Task: estimate the ML-DD-r2SCANH with spin-orbit coupling result for Cu$_{3}$Sn$_{5}$P$_{6}$ (I-43m).
Answer: estimated band gap 0.75 eV

Task: estimate the ML-DFT-HSE06 result for Sr$_{2}$AgP (P2$_{1}$/m).
Answer: estimated band gap 0.67 eV